Machine-learning estimates, not calculations

* HfZrO4 in Pc, N on the O site beside Mn replacing a Zr atom, an ordered alloy: ML-HSE06 binding energy (attraction positive) for Mn_Zr(0) + N_O(+1) → Mn_Zr–N_O(+1) 1.39 eV